Values estimated by a neural network for possibly hypothetical materials (not simulated directly).

Within ML-r2SCAN+rVV10, 1L ZrSe2/Cu(110) is found to have a unrelaxed work of separation of 1.13 J/m². monolayer PdSe2 on Sb(0001) was studied in ML-r2SCAN+rVV10, where its unrelaxed work of separation equals 0.32 J/m². Within ML-r2SCAN+rVV10, monolayer GeS on VTe2 is found to have a unrelaxed work of separation of 0.32 J/m². Within ML-r2SCAN+rVV10, 1L MoSi2N4/VS2 is found to have a unrelaxed work of separation of 0.32 J/m².